Estimated by a model fitted to DFT

## P6/mmm HfB2(0001) on Cmmm BiTi8O7(010)
ML-r2SCAN+rVV10 results
ideal work of separation (W_sep): 3.49 J/m^2

## film of Ti (10-11) [P6_3/mmc] on Ni3N (0001) [P6_322]
ML-r2SCAN+rVV10 results
ideal work of separation (W_sep): 6.8 J/m^2

## film of HfZrO4 (10-2) [P2_1] [ferroelectric hafnia (210)] on GaN (11-20) [P6_3mc]
ML-r2SCAN+rVV10 results
ideal work of separation (W_sep): 1.61 J/m^2

## film of MoSi2 (101) [I4/mmm] on Sr2PdO3 (101) [Immm]
ML-r2SCAN+rVV10 results
remark: this method failed a lab check: work of separation
ideal work of separation (W_sep): 0.93 J/m^2

## Pt (111)/molybdenum disilicide-structured WSi2 (001) interface
ML-r2SCAN+rVV10 results
remark: this method has passed no lab check, and failed one on pairs that react
separation work: 4.87 J/m^2

## film of RbDyS2 (0001) [R-3m] on K2S3 (110) [Cmc2_1]
ML-r2SCAN+rVV10 results
ideal work of separation (W_sep): 0.51 J/m^2

## film of Ac (110) [Fm-3m] on LaRu2 (110) [Fd-3m]
ML-r2SCAN+rVV10 results
ideal work of separation (W_sep): 2.64 J/m^2

## Zr(0001) on ZrO2(−111) (baddeleyite structure)
ML-r2SCAN+rVV10 results
remark: this method failed a lab check: a work of adhesion's change between two substrates
separation work: 2.38 J/m^2